Estimates, from a fitted model

ML-estimated elastic constant C44 [GPa]:
Dy₀.₈In₀.₂VO₄: 43
Mo₀.₁₆V₀.₈₄: 48
TlIn₀.₃Al₀.₇Te₂.₀₄: 14
SmPd₂BrO₃: 31
RbGaSe2: 11
ErNi₂B₂N: 70
Rb₃Cd₂FeF₉: 22
Cs₂KSbF₆: 9
YPSe₄: 17
Ta₃Pd: 69
Mn₃.₆Sn₀.₄: 90
HfGa₃SnAs₃S₁₅: 18
Ag0.93Au0.07: 47
AlVTl₆O₁₃: 37
F0.31Nb0.69: 63
As0.2P0.8: 6.3